Estimates from a network trained on simulations for known or invented materials (not calculations).

amorphous ZrHfLaOx (Zr:Hf:La = 66:26:8) was studied in ML-r2SCAN with HSE06's shift (remark: a learned potential made the glass; this method failed a lab check), where its estimated Tauc gap equals 5.2 eV.

Within ML-r2SCAN with HSE06's shift, amorphous Al-W-Zr-Si-O-N (cation ratio Al:W:Zr:Si = 55:38:4:3, N/(N+O) = 0.33) (remark: a learned potential made the glass; this method failed a lab check) is found to have an estimated Tauc gap of 3.5 eV.

amorphous In–Sb–Te–Se (10 at.% In, 3 at.% Sb, 73 at.% Te and 14 at.% Se) was studied in ML-r2SCAN with HSE06's shift (remark: a learned potential made the glass; this method failed a lab check), where its estimated Tauc gap equals 0.6 eV.

amorphous SiBTiBaOx (Si:B:Ti:Ba = 64:25:7:4) was studied in ML-r2SCAN with HSE06's shift (remark: a learned potential made the glass; this method failed a lab check), where its estimated Tauc gap equals 5.0 eV.